# A fitted model's guesses for real and hypothetical materials (not calculations)

Formula & Symmetry & System & Method & Remark & Result \\
\hline
monoclinic K₂LaTe₄Y & #10 & - & ML-HSE & - & predicted energy gap 2.06 eV \\
orthorhombic BBr₃H₃N & #61 & - & ML-r2SCAN+rVV10 & - & hole effective mass mh* 5.1 m₀ \\
Sn(TaO3)2 & P21/c & (10-2) surface & ML-r2SCAN+rVV10 & - & IP 6.17 eV \\
AlAs₁₋ₓSbₓ (x = 0.875)/CdS heterojunction, (001) orientation, at the in-plane lattice constant of GaSb & - & - & ML-HSE06 + SOC & this method failed a lab check & valence band offset Ev(AlAs₀.₁₂₅Sb₀.₈₇₅) − Ev(CdS) 1.46 eV \\